A fitted model's guesses for possibly hypothetical materials (not calculations).

ML-r²SCAN+rVV10 gives the Ir(111)/WSi$_{2}$(101) interface (remark: this method failed a lab check) a work of separation of 4.60 J/m².
ML-r²SCAN+rVV10 predicts that the TiN(001)/C-terminated Ti$_{3}$AlC(111) interface (remark: this method failed a lab check) has a work of separation of 2.69 J/m².
ML-r²SCAN+rVV10 gives the TiAl(101)/Si-terminated Mo$_{5}$Si$_{3}$(110) interface (remark: this method failed a lab check) a work of separation of 3.51 J/m².
ML-r²SCAN+rVV10 gives the RuAl(110)/TiSi(001) interface (remark: this method failed a lab check) a work of separation of 3.81 J/m².
ML-r²SCAN+rVV10 predicts that the V(110)/MoB(110) interface (remark: this method failed a lab check) has a work of separation of 5.09 J/m².
ML-r²SCAN+rVV10 gives V(110) on NiSi2(111) (fluorite structure) (remark: this method failed a lab check) a work of separation of 4.03 J/m².
ML-r²SCAN+rVV10 predicts that the Pt(001)/KBr(001) interface (remark: this method failed a lab check) has a work of separation of 0.63 J/m².
ML-r²SCAN+rVV10 predicts that the Ni(001)/NbB(010) interface (remark: this method failed a lab check) has a work of separation of 4.85 J/m².
ML-r²SCAN+rVV10 gives the W(110)/CoO-terminated PtCoO$_{2}$(01$\bar{1}$1) interface (remark: this method failed a lab check) a work of separation of 3.87 J/m².
ML-r²SCAN+rVV10 gives the Ni(001)/Ca-terminated CaZrO$_{3}$(010) interface (remark: this method failed a lab check) a work of separation of 1.52 J/m².
ML-r²SCAN+rVV10 predicts that the CuAu(101)/LiF(110) interface (remark: this method failed a lab check) has a work of separation of 0.52 J/m².
ML-r²SCAN+rVV10 predicts that K(110) on ZnGa2O4(001) (spinel structure) (remark: this method failed a lab check) has a work of separation of 0.90 J/m².
ML-r²SCAN+rVV10 predicts that Sc(0001) on YF3(111) (β-YF3 structure) (remark: this method failed a lab check) has a work of separation of 1.27 J/m².
ML-r²SCAN+rVV10 predicts that the Zn(0001)/PbO(001) interface (remark: this method failed a lab check) has a work of separation of 0.44 J/m².
ML-r²SCAN+rVV10 predicts that the CuAu(101)/Ti-terminated Ti$_{3}$SiC$_{2}$(0001) interface (remark: this method failed a lab check) has a work of separation of 4.16 J/m².
ML-r²SCAN+rVV10 predicts that the Ga(010)/PbF$_{2}$(110) interface (remark: this method failed a lab check) has a work of separation of 0.49 J/m².
ML-r²SCAN+rVV10 predicts that the Rh(001)/CoSi(110) interface (remark: this method failed a lab check) has a work of separation of 4.61 J/m².
ML-r²SCAN+rVV10 gives W(110) on LiF(110) (rock salt structure) (remark: this method failed a lab check) a work of separation of 0.70 J/m².
ML-r²SCAN+rVV10 predicts that Ga(010) on Ta2Si(112) (CuAl2 structure) (remark: this method failed a lab check) has a work of separation of 2.94 J/m².
ML-r²SCAN+rVV10 predicts that the Sb(0001)/YF$_{3}$(010) interface (remark: this method failed a lab check) has a work of separation of 0.21 J/m².
ML-r²SCAN+rVV10 predicts that the Os(0001)/PdSi(111) interface (remark: this method failed a lab check) has a work of separation of 3.84 J/m².
ML-r²SCAN+rVV10 predicts that the TiN(001)/tetragonal zirconia-structured ZrO$_{2}$(001) interface (remark: this method failed a lab check) has a work of separation of 1.19 J/m².
ML-r²SCAN+rVV10 gives the CuAu(101)/Al-terminated Nb$_{2}$AlC(0001) interface (remark: this method failed a lab check) a work of separation of 3.26 J/m².
ML-r²SCAN+rVV10 gives the Pt$_{3}$Sn(111)/W$_{2}$C(101) interface (remark: this method failed a lab check) a work of separation of 3.70 J/m².
ML-r²SCAN+rVV10 gives the Ag(001)/Ta$_{3}$N$_{5}$(011) interface (remark: this method failed a lab check) a work of separation of 1.02 J/m².
ML-r²SCAN+rVV10 predicts that CuPd(110) on Si3N4(10−10) (β-silicon nitride structure) (remark: this method failed a lab check) has a work of separation of 2.30 J/m².
ML-r²SCAN+rVV10 gives the Os(0001)/C-terminated WC(0001) interface (remark: this method failed a lab check) a work of separation of 6.38 J/m².
ML-r²SCAN+rVV10 gives the Li(110)/LaOCl(001) interface (remark: this method failed a lab check) a work of separation of 0.38 J/m².
ML-r²SCAN+rVV10 gives the Sn(100)/α-silicon nitride-structured Si$_{3}$N$_{4}$(10$\bar{1}$0) interface (remark: this method failed a lab check) a work of separation of 1.37 J/m².
ML-r²SCAN+rVV10 gives the Ag(001)/PtSi(210) interface (remark: this method failed a lab check) a work of separation of 2.10 J/m².
ML-r²SCAN+rVV10 predicts that the NiAl(110)/Ti-terminated CaTiO$_{3}$(010) interface (remark: this method failed a lab check) has a work of separation of 1.21 J/m².
ML-r²SCAN+rVV10 gives Os(0001) on ZrO2-ended BaZrO3(001) (cubic perovskite structure) (remark: this method failed a lab check) a work of separation of 1.39 J/m².